Estimated by a model fitted to DFT

P4/mcc TaTe4(100) on P-421m BaS3(001)
functional: ML-predicted r2SCAN+rVV10
remark: this method failed a lab check: work of separation
work of separation: 0.33 J/m²

K2SO4(001)/Zn2V2O7(111) interface
functional: ML-predicted r2SCAN+rVV10
work of separation: 0.42 J/m²